Estimated by a model fitted to DFT

{"compound": "Ta2Se(001) deposited on CdZnTe2(100) [zincblende (110)]", "method": "ML-r2SCAN+rVV10", "remark": "this method failed a lab check: work of separation", "work of separation [J/m²]": 0.29}